Machine-learning estimates, not calculations

- diamond cubic Si (Fd-3m), Ge on Si's site next to Mn on Si's site: ML-predicted HSE06 (remark: shallow levels aren't counted) thermodynamic 0/-1 level above the valence band 1.13 eV
- monoclinic ZrO2, Y_Zr-Zr_i pair: estimated HSE06 (remark: shallow levels aren't counted) ε(+3/+2) referenced to the valence band edge 3.39 eV
- alpha-Al2O3, Fe_Al-Ga_Al pair: ML-estimated HSE06 binding energy when E_F lies at the valence band's top -0.18 eV
- monoclinic HfO2, Be atom at an interstitial site paired with a Li interstitial: ML-estimated HSE06 binding energy (positive if they attract) (Fermi level at mid-gap) -0.27 eV
- crystalline InGaZnO4, with Ga and Zn ordered in rows, beryllium on the gallium site paired with a Hf_In substitution: surrogate HSE06 (remark: shallow levels aren't counted) ε(+2/+1) measured down from the conduction band edge 2.97 eV
- germanium, complex of a Zn atom occupying a Ge site and interstitial O: surrogate HSE06 complex binding energy, Zn_Ge(-2) + O_i(0) → Zn_Ge–O_i(-2) 0.03 eV
- β-SiC, S at a site normally held by Si in the first coordination shell of one F atom in an interstitial position: ML-predicted HSE06 (remark: shallow levels aren't counted) transition level for +1/0 relative to the VBM 2.06 eV
- cubic BAs (F-43m), nearest-neighbour configuration of substitutional N on the As site and one F atom in an interstitial position: ML-estimated HSE06 energy lowering upon pairing, N_As(0) + F_i(+1) → N_As–F_i(+1) 1.06 eV
- CoSi2, Si-site Zn with an adjacent Si vacancy, fluorite-type: ML-predicted r2SCAN energy barrier for diffusion (excluding formation) 1.83 eV
- zinc-blende InP (F-43m), Si on the In site beside Lu in place of one In atom: ML-estimated HSE06 binding energy at E_F = the conduction band's bottom 0.04 eV
- β-Ga2O3, I on O's site next to Si on Ga's site: ML-HSE06 binding energy (Fermi level at the conduction band's bottom) -0.8 eV
- rock-salt MgO, Bi interstitial carrying total charge +1: estimated r2SCAN migration barrier 1.15 eV
- hexagonal La2O3 (P-3m1), Mg_La-Te_O pair: ML-estimated HSE06 complex binding energy for total charge +1 1.68 eV
- α-quartz SiO2, Au_int in the 0 charge state: ML-HSE06 migration barrier 0.28 eV
- β-Si3N4, Sb on the Si sublattice with Mg on the Si sublattice as its nearest neighbour: ML-HSE06 (remark: shallow levels aren't counted) thermodynamic charge transition level (+1/0) from the valence band 0.28 eV
- tetragonal GeO2, As on O's site next to Zn on Ge's site: estimated HSE06 (remark: shallow levels aren't counted) position of the -1/-2 level above the VBM 2.62 eV
- bixbyite In2O3 (Ia-3), nearest-neighbour configuration of a single Be atom replacing In and the Sr_In substitutional defect: ML-HSE06 binding energy of the pair in charge state 0 1.33 eV
- cubic Sc2O3 (Ia-3), Fe at an interstitial site adjacent to a single Ag atom replacing Sc: ML-estimated HSE06 (remark: shallow levels aren't counted) +1/0 charge-state transition energy above the VBM 2.1 eV
- orthorhombic Si2N2O, interstitial Ni atom as a nearest neighbour of one As atom in place of a host N atom: ML-estimated HSE06 binding energy (attraction positive) for As_N(0) + Ni_i(0) → As_N–Ni_i(0) 0.66 eV
- rhombohedral LaAlO3 (R-3c), nearest-neighbour configuration of one Ta atom in place of a host La atom and Fe on the La sublattice: surrogate HSE06 (remark: shallow levels aren't counted) thermodynamic +2/+1 level above the valence band 2.28 eV
- bulk 2H-MoS2, nearest-neighbor pair of a La atom occupying a Mo site and substitutional C on the S sublattice: ML-estimated HSE06 neutral complex dissociation energy 1.09 eV
- zinc-blende GaP, Ta interstitial in the 0 charge state: ML-estimated HSE06 migration energy 1.74 eV